compound, symmetry, system, theory, remark, result
Ba2SiSe5, P2_12_12, -, ML-r2SCAN+rVV10, -, conduction-band effective mass 0.8 m_0
film of LaSr on a-ZrO2, -, -, ML-r2SCAN, a learned potential made the glass, work of separation W_sep without relaxation 3.4 J/m^2
SrNiC2(031) surface, Amm2, from the bulk band edges, ML-r2SCAN, -, E_vac − E_VBM 2.9 eV
amorphous Al0.8Ca0.2O1.4 on 4H-SiC, -, -, ML-r2SCAN with hybrid band edges, a learned potential made the glass; this method failed a lab check, conduction band offset (insulator minus the semiconductor) 0.9 eV
a-Sn0.78Zn0.16In0.06O1.81, -, -, ML-r2SCAN, a learned potential made the glass, static dielectric constant 15
SrTcGe(100) surface, P2_13, -, ML-r2SCAN, -, workfunction 3.1 eV
Ag2Ga2Se3S, C2, "Br_Se defect, under the most favorable growth conditions for the defect", ML-r2SCAN with HSE06 band edges, further charges may be stable, defect formation energy with E_F halfway between the VBM and CBM 0.7 eV
Lu4In2Se9, P-3c1, -, ML-r2SCAN+rVV10, -, "directionally averaged lattice thermal conductivity κ_l at room temperature for a monoisotopic composition (Peierls–Boltzmann equation, r2SCAN) 1.5 W/(m·K)"
(C2F4)5(C2IF3), Pc, -, ML-HSE06, -, predicted band gap E_g 5.4 eV
BaMn7ZnSn3Pt8, P-4m2, -, ML-r2SCAN, -, formation energy -0.6 eV/atom
a-Ti0.71La0.19Ta0.1O1.955, -, -, ML-r2SCAN+rVV10, a learned potential made the glass, E-modulus 110 GPa
Al(111) bonded to Sc2O3(110) (bixbyite structure), -, -, ML-r2SCAN+rVV10 with HSE06 band edges, -, n-type Schottky barrier 1.4 eV
CoWO3F2(010) surface, Cmcm, -, ML-r2SCAN, -, E_vac − E_VBM 6.4 eV
Cu(001) bonded to TiSi2(010) (C49 structure), -, -, ML-r2SCAN+rVV10, this method failed a lab check, work of separation W_sep 3.1 J/m^2
Ni7Se2, P21/c, -, ML-r2SCAN, without LO-TO splitting, maximum zone-center phonon frequency (no LO-TO splitting) 288 cm^-1
HfCr6Ga6(110) surface, Immm, -, ML-r2SCAN, -, surface energy per unit area 1.7 J/m^2